Machine-learning estimates, not calculations

When P6322 BaAl2O4(10-10) on R-3m CdCl2(0001) is calculated with surrogate r2SCAN+rVV10, the work of interfacial separation is 0.28 J/m2.
When titanium dioxide (110) [P4_2/mnm]/sodium peroxide (10-10) is calculated with surrogate r2SCAN+rVV10, the work of interfacial separation is 1.17 J/m2.
When Sr2SnS4(010)/barium hexafluorotitanate (01-12) is calculated with surrogate r2SCAN+rVV10, the work of interfacial separation is 0.55 J/m2.
When P4/mmm TiAl(110) on P-3m1 Sm2O2Se(01-11) is calculated with surrogate r2SCAN+rVV10 (remark: this method failed a lab check: work of separation), the work of interfacial separation is 1.71 J/m2.
We ran surrogate r2SCAN+rVV10 on P63/mmc Be(10-10) on Pnma PdGe(011) and found that its work of interfacial separation is 2.31 J/m2.
When F-43m VFeSb(110) on Pm-3m KTaO3(110) is calculated with surrogate r2SCAN+rVV10, the work of interfacial separation is 1.86 J/m2.
We ran surrogate r2SCAN+rVV10 on trigonal lanthanum oxide (01-11)/ceria(111) and found that its work of interfacial separation is 1.44 J/m2.
When YGe(010)/indium monotelluride (110) is calculated with surrogate r2SCAN+rVV10, the work of interfacial separation is 1.47 J/m2.
When the tantalum disilicide (10−11) (C40 structure)–CuPd(110) interface is calculated with surrogate r2SCAN+rVV10 (remark: this method has passed no lab check, and failed one on pairs that react), the work of separation (WoS) is 3.95 J/m2.
When cesium(110)/LuRh2(111) is calculated with surrogate r2SCAN+rVV10, the work of interfacial separation is 1.15 J/m2.
When strontium carbonate (101)/tetragonal hafnium oxide (100) is calculated with surrogate r2SCAN+rVV10, the work of interfacial separation is 1.12 J/m2.
When Ge2ON2(110)/Ba3GeO(010) is calculated with surrogate r2SCAN+rVV10, the work of interfacial separation is 2.59 J/m2.
We ran surrogate r2SCAN+rVV10 on nickel(111)/disilicon dinitride oxide (110) (remark: this method failed a lab check: work of separation) and found that its work of interfacial separation is 2.02 J/m2.
When Fd-3m PrMg2(111) on Fm-3m Au(111) is calculated with surrogate r2SCAN+rVV10, the work of interfacial separation is 2.75 J/m2.
We ran surrogate r2SCAN+rVV10 on the Zr-terminated strontium zirconate (101) (orthorhombic perovskite structure)–ruthenium aluminide (110) interface (remark: this method failed a lab check: a work of adhesion's change between two substrates) and found that its work of separation (WoS) is 1.53 J/m2.
We ran surrogate r2SCAN+rVV10 on technetium(0001)/praseodymium(0001) and found that its work of interfacial separation is 3.31 J/m2.
We ran surrogate r2SCAN+rVV10 on platinum(111)/TaIr3(111) and found that its work of interfacial separation is 5.25 J/m2.
When lanthanum bismuthide (100)/barium stannate (100) is calculated with surrogate r2SCAN+rVV10 (remark: this method failed a lab check: work of separation), the work of interfacial separation is 1.47 J/m2.
We ran surrogate r2SCAN+rVV10 on P63/mmc Nb2GaC(0001) on Fm-3m LaN(100) (remark: this method failed a lab check: work of separation) and found that its work of interfacial separation is 2.43 J/m2.
We ran surrogate r2SCAN+rVV10 on Pm-3m HfRu(100) on I4/mcm RbN3(001) (remark: this method failed a lab check: work of separation) and found that its work of interfacial separation is 2.26 J/m2.
We ran surrogate r2SCAN+rVV10 on YRh2(111)/TbHg(110) and found that its work of interfacial separation is 2.97 J/m2.
We ran surrogate r2SCAN+rVV10 on MgPd(110)/yttrium phosphide (100) and found that its work of interfacial separation is 1.43 J/m2.
When gallium arsenide (110)/silica(100) [P4_12_12] is calculated with surrogate r2SCAN+rVV10, the work of interfacial separation is 1.43 J/m2.
We ran surrogate r2SCAN+rVV10 on hexagonal molybdenum ditelluride (0001)/BaZrN2(001) and found that its work of interfacial separation is 0.5 J/m2.